Machine-learning estimates for materials that may not exist (not simulated directly)

Task: estimate the ML-DFT (r2SCAN) result for Au3Nb4Pd2 (space group I4mm).
Answer: bulk modulus 188 GPa